Estimates for ideal, clean interfaces

Calculations on FeSi-type RhSi(110) covered by Sb(0001) with estimated r2SCAN+rVV10 (remark: this method has passed no lab check, and failed one on pairs that react) yield a work of separation of 0.93 J/m².

Calculations on Cmcm ZrSi(001) on P-3m1 ZrS2(0001) with estimated r2SCAN+rVV10 (remark: this method failed a lab check: work of separation) yield a work of separation of 1.28 J/m².

With estimated r2SCAN+rVV10, we obtain for Pna2$_1$ MgGeN$_2$(010) on top of Pnma Ba$_3$GeO(010) a work of separation of 1.11 J/m².

With estimated r2SCAN+rVV10, we obtain for I4/mmm Pt$_2$Si(100) on top of I$\bar{4}$2m Cu$_2$HgSiTe$_4$(001) (remark: this method failed a lab check: work of separation) a work of separation of 1.16 J/m².

Calculations on P$\bar{3}$m1 SrZn$_2$P$_2$(0001) on top of F$\bar{4}$3m BeS(111)A with estimated r2SCAN+rVV10 yield a work of separation of 0.6 J/m².

Calculations on P6/mmm NbAu$_2$(10$\bar{1}$0) on top of P6$_3$/m Ca$_5$P$_3$O$_{12}$F(0001) with estimated r2SCAN+rVV10 (remark: this method failed a lab check: work of separation) yield a work of separation of 1.23 J/m².

With estimated r2SCAN+rVV10, we obtain for F$\bar{4}$3m BAs(110) on top of Pnma SrSnO$_3$(001) a work of separation of 2.2 J/m².

With estimated r2SCAN+rVV10, we obtain for Pnma Fe$_3$C(010) on top of Pm$\bar{3}$m YMg(100) a work of separation of 2.61 J/m².

Calculations on Fm-3m Ir(111) on P63/mmc ZrNi3(0001) with estimated r2SCAN+rVV10 yield a work of separation of 5.46 J/m².

Calculations on P$\bar{3}$m1 BaMg$_2$Sb$_2$(0001) on top of R$\bar{3}$m UO$_2$F$_2$(0001) with estimated r2SCAN+rVV10 yield a work of separation of 0.65 J/m².

With estimated r2SCAN+rVV10, we obtain for Cu3Au(111) on MgF2(110) (rutile structure) (remark: this method failed a lab check: a work of adhesion's change between two substrates) a work of separation of 0.53 J/m².

Calculations on P6$_3$mc MoN(11$\bar{2}$0) on top of R$\bar{3}$ NaBiO$_3$(0001) with estimated r2SCAN+rVV10 (remark: this method failed a lab check: work of separation) yield a work of separation of 5.09 J/m².

With estimated r2SCAN+rVV10, we obtain for Pm-3m SrTl(100) on Fm-3m Pd(110) a work of separation of 3.47 J/m².

With estimated r2SCAN+rVV10, we obtain for I4/mmm TiAl$_3$(001) on top of Fm$\bar{3}$m Rh$_2$P(110) a work of separation of 3.83 J/m².

With estimated r2SCAN+rVV10, we obtain for R$\bar{3}$m Cs$_2$O(0001) on top of Pa$\bar{3}$ SrN$_2$O$_6$(111) a work of separation of 0.48 J/m².

With estimated r2SCAN+rVV10, we obtain for Fm$\bar{3}$m Ir(111) on top of R$\bar{3}$m Sr$_2$NI(10$\bar{1}$4) (remark: this method failed a lab check: work of separation) a work of separation of 1.8 J/m².

With estimated r2SCAN+rVV10, we obtain for Im$\bar{3}$m Ta(110) on top of Fm$\bar{3}$m ErSb(100) a work of separation of 2.5 J/m².

Calculations on Fddd TiGe$_2$(111) on top of P4/nmm LaCuOSe(102) with estimated r2SCAN+rVV10 (remark: this method failed a lab check: work of separation) yield a work of separation of 0.8 J/m².

Calculations on C2/m CuAl(001) on top of Pm$\bar{3}$m CoGa(110) with estimated r2SCAN+rVV10 yield a work of separation of 2.92 J/m².

Calculations on P2$_1$/m PbTi$_3$O$_7$(001) on top of R$\bar{3}$m CdCl$_2$(0001) with estimated r2SCAN+rVV10 yield a work of separation of 0.36 J/m².

Calculations on P6/mmm CoSn(10$\bar{1}$0) on top of Pna2$_1$ ZnSiN$_2$(100) with estimated r2SCAN+rVV10 (remark: this method failed a lab check: work of separation) yield a work of separation of 2.01 J/m².

With estimated r2SCAN+rVV10, we obtain for I4/mcm V$_5$Si$_3$(110) on top of Pnma PbCl$_2$(100) (remark: this method failed a lab check: work of separation) a work of separation of 1.78 J/m².

Calculations on P63/mmc Hf2S(0001) on P6/mmm AlB2(0001) with estimated r2SCAN+rVV10 yield a work of separation of 5.43 J/m².

With estimated r2SCAN+rVV10, we obtain for Fd$\bar{3}$m SrPd$_2$(111) on top of P6$_3$/mmc NbSe$_2$(0001) a work of separation of 1.71 J/m².

With estimated r2SCAN+rVV10, we obtain for I4/mmm HfH2(101) on R-3 La4Ti3O12(10-14) (remark: this method failed a lab check: work of separation) a work of separation of 1.38 J/m².

Calculations on P2$_1$/m TaSe$_3$(10$\bar{1}$) on top of Im$\bar{3}$m Nb(110) with estimated r2SCAN+rVV10 yield a work of separation of 2.48 J/m².

Calculations on Pnma PdGe(011) on top of I$\bar{4}$2d MgGeAs$_2$(100) with estimated r2SCAN+rVV10 (remark: this method failed a lab check: work of separation) yield a work of separation of 1.4 J/m².

Calculations on Pm$\bar{3}$m NbRh$_3$(110) on top of Pnma YCrO$_3$(100) with estimated r2SCAN+rVV10 (remark: this method failed a lab check: work of separation) yield a work of separation of 2.92 J/m².

Calculations on P-3m1 CaCd2As2(0001) on F-43m InAs(111)A with estimated r2SCAN+rVV10 yield a work of separation of 0.7 J/m².

With estimated r2SCAN+rVV10, we obtain for P4/nmm SnO(001) on top of P$\bar{3}$m1 Ag$_2$BaS$_2$(0001) a work of separation of 0.73 J/m².

Calculations on rhombohedral perovskite-type LaAlO$_3$(10$\bar{1}$4) covered by Zn(0001) with estimated r2SCAN+rVV10 (remark: this method failed a lab check: a work of adhesion's change between two substrates) yield a work of separation of 0.81 J/m².

Calculations on P-6m2 WN(0001) on Pmmn Cu3Al(021) with estimated r2SCAN+rVV10 yield a work of separation of 4.7 J/m².